Surrogate-model predictions

Within ML-r²SCAN+rVV10, an orthorhombic PtSi (101)/rutile-type IrO₂ (100) stack is found to have a work of separation of 2.56 J/m².

Within ML-r²SCAN+rVV10, a cubic Ba₃SnO (100)/γ-Ni (100) stack is found to have a work of separation of 2.32 J/m².

Within ML-r²SCAN+rVV10, a cubic PbTiO₃ (100)/trigonal CaI₂ (0001) stack is found to have a work of separation of 0.33 J/m².

a tetragonal Ta₃B₂ (110)/H-phase Ti₂AlN (0001) stack was studied in ML-r²SCAN+rVV10, where its work of separation equals 5.3 J/m².

Pd(001) on TaN-ended TaN(0001) (ε-TaN structure) was studied in ML-r²SCAN+rVV10 (remark: this method has passed no lab check, and failed one on pairs that react), where its work of separation equals 2.65 J/m².

a FeB-type ZrGe (001)/orthorhombic Pt₃Ge₂ (100) stack was studied in ML-r²SCAN+rVV10, where its work of separation equals 3.16 J/m².

Within ML-r²SCAN+rVV10, a tetragonal TaMoN (001)/orthorhombic BiTi₈O₇ (010) stack is found to have a work of separation of 1.93 J/m².

CuAu(101) on LaAlO3(10−14) (rhombohedral perovskite structure) was studied in ML-r²SCAN+rVV10 (remark: this method failed a lab check: a work of adhesion's change between two substrates), where its work of separation equals 1.18 J/m².

a tetragonal PdHg (101)/orthorhombic PtGe₂ (101) stack was studied in ML-r²SCAN+rVV10, where its work of separation equals 2 J/m².

a CaF2-type NiSi₂ (111)/orthorhombic Y₃TaO₇ (110) stack was studied in ML-r²SCAN+rVV10 (remark: this method failed a lab check: work of separation), where its work of separation equals 2.42 J/m².

I4/mmm VNi3(112) on Fddd RuAl2(111) was studied in ML-r²SCAN+rVV10 (remark: this method failed a lab check: work of separation), where its work of separation equals 3.69 J/m².

Within ML-r²SCAN+rVV10, a B32 LiGa (110)/tetragonal FePd (101) stack is found to have a work of separation of 2.54 J/m².

P21/c MoO2(10-1) on Pm-3m Ni3Si(111) was studied in ML-r²SCAN+rVV10, where its work of separation equals 1.73 J/m².

Within ML-r²SCAN+rVV10, a body-centered cubic Mo (100)/trigonal La₂O₃ (011̄1) stack (remark: this method failed a lab check: work of separation) is found to have a work of separation of 1.71 J/m².

the interface between NiAl (110) and YAlO₃ (100) (orthorhombic perovskite type) was studied in ML-r²SCAN+rVV10 (remark: this method failed a lab check: a work of adhesion's change between two substrates), where its work of separation equals 1.41 J/m².

Within ML-r²SCAN+rVV10, a face-centered cubic Al (100)/hexagonal K₃As (101̄1) stack (remark: this method failed a lab check: work of separation) is found to have a work of separation of 0.51 J/m².